non-crystalline Sb57Se39S4 by ML-r²SCAN (remark: a learned potential made the glass) -> static dielectric constant 36
RuNiTe6 [R32] by ML-r²SCAN -> formation energy from the elements -0.2 eV atom⁻¹